Learned estimates of DFT results for possibly hypothetical materials.

With ML-r2SCAN+rVV10, we obtain for amorphous Al51Y32Si12B5 oxide (remark: a learned potential made the glass) a per-atom formation energy of -3.38 eV per atom.
Calculations on amorphous Si78Ni11Al7La4 oxide with ML-r2SCAN+rVV10 (remark: a learned potential made the glass) yield a per-atom formation energy of -2.95 eV per atom.
Calculations on a-HfZrO$_x$N$_y$ (Hf:Zr = 67:33, O:N = 50:50) with ML-r2SCAN+rVV10 (remark: a learned potential made the glass) yield a per-atom formation energy of -2.68 eV per atom.
Calculations on a-B$_{0.57}$Zr$_{0.22}$Si$_{0.21}$O$_{1.715}$ with ML-r2SCAN+rVV10 (remark: a learned potential made the glass) yield a per-atom formation energy of -2.87 eV per atom.
With ML-r²SCAN, we obtain for B$_{16}$Fe$_{62}$Ni$_{22}$ metallic glass (remark: a learned potential made the glass) a per-atom formation energy of 0.03 eV per atom.
Calculations on Al$_{15}$Si$_{28}$Ta$_{39}$Ti$_{18}$ metallic glass with ML-r²SCAN (remark: a learned potential made the glass) yield a per-atom formation energy of -0.32 eV per atom.
With ML-r2SCAN+rVV10, we obtain for amorphous In46Sb38Zn16 oxide (remark: a learned potential made the glass) a per-atom formation energy of -1.70 eV per atom.
With ML-r2SCAN+rVV10, we obtain for a-SiGeO$_x$N$_y$ (Si:Ge = 87:13, O:N = 60:40) (remark: a learned potential made the glass) a per-atom formation energy of -1.96 eV per atom.
With ML-r2SCAN+rVV10, we obtain for amorphous Fe44Ga43Si13 oxide (remark: a learned potential made the glass) a per-atom formation energy of -2.18 eV per atom.
Calculations on a-Hf$_{0.64}$Lu$_{0.29}$B$_{0.07}$O$_{1.82}$ with ML-r2SCAN+rVV10 (remark: a learned potential made the glass) yield a per-atom formation energy of -3.68 eV per atom.
Calculations on a-As$_{14}$Ge$_{28}$S$_{29}$Te$_{29}$ with ML-r2SCAN+rVV10 (remark: a learned potential made the glass) yield a per-atom formation energy of -0.06 eV per atom.
Calculations on a-Sn$_{0.41}$Al$_{0.37}$Zn$_{0.22}$O$_{1.595}$ with ML-r2SCAN+rVV10 (remark: a learned potential made the glass) yield a per-atom formation energy of -2.23 eV per atom.
With ML-r2SCAN+rVV10, we obtain for amorphous Si70Nb14H16 at 2.144 g/cm³ (remark: a learned potential made the glass) a per-atom formation energy of 0.11 eV per atom.
With ML-r2SCAN+rVV10, we obtain for amorphous Sn80C20 at 2.412 g/cm³ (remark: a learned potential made the glass) a per-atom formation energy of 0.31 eV per atom.
With ML-r²SCAN, we obtain for B$_7$C$_3$Zr$_{90}$ metallic glass (remark: a learned potential made the glass) a per-atom formation energy of 0.01 eV per atom.
With ML-r2SCAN+rVV10, we obtain for a-Hf$_{0.49}$Zr$_{0.38}$Si$_{0.13}$O$_2$ (remark: a learned potential made the glass) a per-atom formation energy of -3.60 eV per atom.